Estimated by a model fitted to DFT

Task: estimate the ML-estimated r²SCAN+rVV10 result for Ni(001) on MgO(110) (rock salt structure) (remark: this method failed a lab check: a work of adhesion's change between two substrates).
Answer: work of separation 2.36 J/m²

Task: estimate the ML-estimated r²SCAN+rVV10 result for MnIr(101) on CoPt(001).
Answer: work of separation 4.67 J/m²

Task: estimate the ML-estimated r²SCAN+rVV10 result for platinum silicide (101) on Zr5Ge3(10-10).
Answer: work of separation 3.76 J/m²

Task: estimate the ML-estimated r²SCAN+rVV10 result for MnIr(110) on dinickel silicide (100).
Answer: work of separation 4.54 J/m²

Task: estimate the ML-estimated r²SCAN+rVV10 result for V3Sb(110) on copper(110).
Answer: work of separation 4.16 J/m²

Q: What does ML-estimated r²SCAN+rVV10 give for hafnium monosilicide (210) on TbZn(110)?
A: The work of separation is 2.43 J/m².

Q: What does ML-estimated r²SCAN+rVV10 give for zirconium dodecaboride (100) on Pm(0001)?
A: The work of separation is 3.55 J/m².

Task: estimate the ML-estimated r²SCAN+rVV10 result for nickel monoboride (111) on thorium mononitride (111).
Answer: work of separation 3.82 J/m²